ML-r²SCAN+rVV10 shifted to the HSE06 gap gives Ba$_{30}$Na$_2$CdBr$_3$N$_{15}$Cl$_{16}$ [#2] an α at 589 nm (direct transitions only) of 0.1 per μm. ML-r²SCAN shifted to the HSE06 gap predicts that As$_2$Cl$_2$F$_3$ [#12] has an α at 589 nm (direct transitions only) of 0.0 per μm. ML-r²SCAN shifted to the HSE06 gap predicts that Li$_7$Ba$_2$CuAs$_4$ [#44] has an α at 589 nm (direct transitions only) of 13.1 per μm. ML-r²SCAN shifted to the HSE06 gap predicts that LaCoN$_3$ [#12] has an α at 589 nm (direct transitions only) of 14.5 per μm. ML-r²SCAN+rVV10 shifted to the HSE06 gap gives KRb2BS3 [Pbca, #61] an α at 589 nm (direct transitions only) of 0.0 per μm. ML-r²SCAN+rVV10 shifted to the HSE06 gap gives PaF$_2$Cl$_2$ [#65] an α at 589 nm (direct transitions only) of 0.0 per μm. ML-r²SCAN+rVV10 shifted to the HSE06 gap gives CsKPb2Cl6 [R3] an α at 589 nm (direct transitions only) of 0.0 per μm. ML-r²SCAN+U shifted to the HSE06 gap gives Sr3Fe2MgO9 [P-3m1] an α at 589 nm (direct transitions only) of 22.0 per μm.